Values estimated by a neural network for possibly hypothetical materials (not first-principles results)

amorphous Ti60Co40 oxynitride with 20% N; ML-r2SCAN with HSE06's shift (remark: a learned potential made the glass; this method failed a lab check); predicted E_g (Tauc): 3.32 eV
amorphous Sb20As26Se45Te9; ML-r2SCAN with HSE06's shift (remark: a learned potential made the glass; this method failed a lab check); predicted E_g (Tauc): 1.18 eV
amorphous Sb47Ge16Se37; ML-r2SCAN with HSE06's shift (remark: a learned potential made the glass; this method failed a lab check); predicted E_g (Tauc): 0.48 eV
amorphous 81.7ZrO2–10.1La2O3–8.3Y2O3 (mol%); ML-r2SCAN with HSE06's shift (remark: a learned potential made the glass; this method failed a lab check); predicted E_g (Tauc): 5.20 eV
amorphous Ge73Y18Ga9 oxide; ML-r2SCAN with HSE06's shift (remark: a learned potential made the glass; this method failed a lab check); predicted E_g (Tauc): 4.49 eV
amorphous Ge60Te27Se13; ML-r2SCAN with HSE06's shift (remark: a learned potential made the glass; this method failed a lab check); predicted E_g (Tauc): 0.39 eV
amorphous 49.3Ta2O5–50.7PbO (mol%); ML-r2SCAN with HSE06's shift (remark: a learned potential made the glass; this method failed a lab check); predicted E_g (Tauc): 4.19 eV
amorphous 79.5SrO–16.9Y2O3–3.6Al2O3 (mol%); ML-r2SCAN with HSE06's shift (remark: a learned potential made the glass; this method failed a lab check); predicted E_g (Tauc): 4.25 eV
amorphous Si58Ca27B15 oxynitride with 39% N; ML-r2SCAN with HSE06's shift (remark: a learned potential made the glass; this method failed a lab check); predicted E_g (Tauc): 5.26 eV
amorphous In4Se59Te37; ML-r2SCAN with HSE06's shift (remark: a learned potential made the glass; this method failed a lab check); predicted E_g (Tauc): 0.78 eV
amorphous Sb34As34Ta32; ML-r2SCAN with HSE06's shift (remark: a learned potential made the glass; this method failed a lab check); predicted E_g (Tauc): 1.52 eV
amorphous 64.9HfO2–29.7Al2O3–5.4Nb2O5 (mol%); ML-r2SCAN with HSE06's shift (remark: a learned potential made the glass; this method failed a lab check); predicted E_g (Tauc): 4.53 eV
amorphous As40Ge33Ti27; ML-r2SCAN with HSE06's shift (remark: a learned potential made the glass; this method failed a lab check); predicted E_g (Tauc): 1.54 eV
amorphous 52BaO–27SiO2–21ZrO2 (mol%); ML-r2SCAN with HSE06's shift (remark: a learned potential made the glass; this method failed a lab check); predicted E_g (Tauc): 5.36 eV
amorphous 53HfO2–24SiO2–23GeO2 (mol%); ML-r2SCAN with HSE06's shift (remark: a learned potential made the glass; this method failed a lab check); predicted E_g (Tauc): 5.58 eV
amorphous Si0.65Mg0.35O0.508N0.762; ML-r2SCAN with HSE06's shift (remark: a learned potential made the glass; this method failed a lab check); predicted E_g (Tauc): 4.81 eV
amorphous 77.8ZnO–8.1Ta2O5–14.1CaO (mol%); ML-r2SCAN with HSE06's shift (remark: a learned potential made the glass; this method failed a lab check); predicted E_g (Tauc): 3.34 eV
amorphous 52.7Ta2O5–47.3HfO2 (mol%); ML-r2SCAN with HSE06's shift (remark: a learned potential made the glass; this method failed a lab check); predicted E_g (Tauc): 4.75 eV
amorphous 65Al2O3–18Nb2O5–17La2O3 (mol%); ML-r2SCAN with HSE06's shift (remark: a learned potential made the glass; this method failed a lab check); predicted E_g (Tauc): 4.64 eV
amorphous Si0.55Al0.32La0.13O0.546N0.819; ML-r2SCAN with HSE06's shift (remark: a learned potential made the glass; this method failed a lab check); predicted E_g (Tauc): 4.65 eV
amorphous Sb26S53Se21; ML-r2SCAN with HSE06's shift (remark: a learned potential made the glass; this method failed a lab check); predicted E_g (Tauc): 1.50 eV
amorphous Ge24Sb16Se47S13; ML-r2SCAN with HSE06's shift (remark: a learned potential made the glass; this method failed a lab check); predicted E_g (Tauc): 1.48 eV
amorphous 39.9Sc2O3–49ZrO2–11.2GeO2 (mol%); ML-r2SCAN with HSE06's shift (remark: a learned potential made the glass; this method failed a lab check); predicted E_g (Tauc): 5.26 eV
amorphous Ga0.69Si0.21Zr0.1O0.916N0.493; ML-r2SCAN with HSE06's shift (remark: a learned potential made the glass; this method failed a lab check); predicted E_g (Tauc): 3.52 eV
amorphous P34V34Ge26In6 oxide; ML-r2SCAN with HSE06's shift (remark: a learned potential made the glass; this method failed a lab check); predicted E_g (Tauc): 4.11 eV
amorphous Sb52Ge10Se38; ML-r2SCAN with HSE06's shift (remark: a learned potential made the glass; this method failed a lab check); predicted E_g (Tauc): 0.51 eV
amorphous 91.3SiO2–6Ta2O5–2.7B2O3 (mol%); ML-r2SCAN with HSE06's shift (remark: a learned potential made the glass; this method failed a lab check); predicted E_g (Tauc): 5.91 eV
amorphous 54Ta2O5–23Al2O3–23HfO2 (mol%); ML-r2SCAN with HSE06's shift (remark: a learned potential made the glass; this method failed a lab check); predicted E_g (Tauc): 4.81 eV
amorphous Hf0.73Zr0.27O1.286N0.476; ML-r2SCAN with HSE06's shift (remark: a learned potential made the glass; this method failed a lab check); predicted E_g (Tauc): 3.59 eV
amorphous 66.7SiO2–22.7Al2O3–10.7La2O3 (mol%); ML-r2SCAN with HSE06's shift (remark: a learned potential made the glass; this method failed a lab check); predicted E_g (Tauc): 6.60 eV
amorphous Si0.66Al0.34O1.519N0.207; ML-r2SCAN with HSE06's shift (remark: a learned potential made the glass; this method failed a lab check); predicted E_g (Tauc): 6.06 eV
amorphous Sb55P17Te28; ML-r2SCAN with HSE06's shift (remark: a learned potential made the glass; this method failed a lab check); predicted E_g (Tauc): 0.30 eV